Compound, Symmetry, Method, Remark, Estimated electronic band gap [eV]
LaInF6, No. 225, ML-HSE06, -, 8.32
Ir2Al, No. 12, ML-HSE06, -, 0.00
SnBiAs, No. 12, ML-HSE06, -, 0.00
CaCu2O3, No. 15, ML-HSE06, -, 3.23
SrIn2NpF8, No. 47, ML-HSE06, -, 1.64
Rb4U2(P2Se6)3, P-1, ML-HSE06, -, 2.06
B2NiSiO6, No. 12, ML-HSE06, -, 5.44
C11H15ClN4O2, No. 2, ML-HSE06, -, 3.70
PSbO5, P21/c, ML-HSE06, -, 4.41
SmAl3Br12, No. 45, ML-HSE06, 4f levels left out, 4.70
Zn3NF3, Pm-3m, ML-HSE06, -, 3.00
CaZnAgIrF10, P42nm, ML-HSE06, -, 1.57
CrSeS4, No. 10, ML-HSE06, -, 0.06
NiIAu, No. 129, ML-HSE06, -, 0.10
Hg3As4O12Br2, No. 2, ML-HSE06, -, 2.58
Sr9In2Bi2Te8Se, No. 90, ML-DD-r2SCANH with spin-orbit coupling, -, 1.25
UMgF7, No. 4, ML-HSE06, -, 3.88
RuW23N48, No. 21, ML-HSE06, -, 0.73
SrBiGaO4, No. 63, ML-HSE06, -, 2.95
Na4MoSe5, No. 166, ML-HSE06, -, 0.23
BiSb3Te6, No. 166, ML-HSE06, -, 0.46
PdCrW2O8, No. 65, ML-HSE06, -, 0.48
Ta(OH)F, No. 19, ML-HSE06, -, 1.30
SmOF, Pmmn, ML-G0W0 with spin-orbit coupling, 4f levels left out, 7.19
Ca5As4, Cmce, ML-HSE06, -, 0.85
Rb2CeAcSe4, P2/m, ML-HSE06, -, 3.17
Y11Sb3O24, No. 1, ML-GW (G₀W₀@r2SCAN), -, 5.42
Ba2TiSiP4, I-4, ML-HSE06, -, 1.27
ScPS, No. 129, ML-HSE06, -, 0.00
Sr2HoGaS5, No. 36, ML-HSE06, 4f levels left out, 2.83
Sc4GeSiC, No. 63, ML-HSE06, -, 0.00
ZnBe2Ge3N6, No. 8, ML-DD-RSH-CAM with spin-orbit coupling, -, 4.73